Calculated results with some random noise added

HfO2 (Pca21), Mg on Hf's site next to Ti on Hf's site | approximate DFT-HSE06 (remark: Mg_Hf–Ti_Hf(-4) may not be converged) | Eb (> 0 is attractive) for Fermi level at the conduction band minimum: -0.77 eV
beta-Ga2O3 (C2/m), Hf(Ga)-Be(Ga) | approximate DFT-HSE06 | Eb (> 0 is attractive) for Fermi level at the host's own trapped hole's level: -0.15 eV
β-SiC, V(Si)-C(Si) | approximate DFT-HSE06 (remark: C_Si–v_Si can rearrange into a lower defect; v_Si can rearrange into a lower defect) | Eb (> 0 is attractive) for neutral defects: 0.09 eV
Si, C(i)-As(Si) | approximate DFT-HSE06 | acceptor ionization energy (-1/0): 0.63 eV
theta-Al2O3 (C2/m), N on O's site next to N on O's site | approximate DFT-HSE06 | (+2/+3) level relative to the valence band maximum: 0.71 eV
quartz (SiO2) (P3_221), Ga(Si)-Al(Si) | approximate DFT-HSE06 | (-1/0) level's depth below the conduction band minimum: 7.13 eV
diamond (C), V(C)-Sn(C) | approximate DFT-HSE06 | Eb (> 0 is attractive) for (Sn(C)-V(C)) (q = 0) from Sn(C) (q = 0) + V(C) (q = 0): 9.58 eV
BN (P63/mmc), Cu migration by the interstitial mechanism, hexagonal, charge 0, unpaired electrons: 1 | approximate DFT-r2SCAN | migration barrier in the (0 0 1) plane: 0.36 eV